Properties predicted by machine learning for known or invented materials (not simulated directly)

ML-HSE06+SOC run on junction between InAs1−xPx (x = 0.125) and In0.5625Al0.4375As0.9375P0.0625, pseudomorphic on InP(001) (remark: this method failed a lab check) finished: hole barrier from the first layer into the second = 0.33 eV
ML-HSE06+SOC run on junction between AlxGa1−xSb (x = 0.1875) and MgSe1−xTex (x = 0.1875), pseudomorphic on InAs(110) (remark: this method failed a lab check) finished: hole barrier from the first layer into the second = 2.09 eV
ML-HSE06+SOC run on In0.3125Al0.6875As0.75Sb0.25/InP on InP(001) (remark: this method failed a lab check) finished: hole barrier from the first layer into the second = 0.45 eV
ML-HSE06+SOC run on junction between InxGa1−xAs (x = 0.625) and HgxMg1−xS (x = 0.3125), pseudomorphic on InP(001) (remark: this method failed a lab check) finished: hole barrier from the first layer into the second = 1.47 eV
ML-HSE06+SOC run on junction between GaAs and In0.1875Al0.3125Ga0.5P, pseudomorphic on GaP(001) (remark: this method failed a lab check) finished: hole barrier from the first layer into the second = 0.80 eV
ML-HSE06+SOC run on junction between InxGa1−xAs (x = 0.4375) and GaSb, pseudomorphic on GaSb(001) (remark: this method failed a lab check) finished: hole barrier from the first layer into the second = -0.36 eV
ML-HSE06+SOC run on junction between InxGa1−xP (x = 0.9375) and AlAs1−xPx (x = 0.6875), pseudomorphic on AlSb(001) (remark: this method failed a lab check) finished: hole barrier from the first layer into the second = 0.03 eV
ML-HSE06+SOC run on MgS0.9375Se0.0625/In0.1875Al0.8125As0.5Sb0.5 on InP(110) (remark: this method failed a lab check) finished: hole barrier from the first layer into the second = -2.36 eV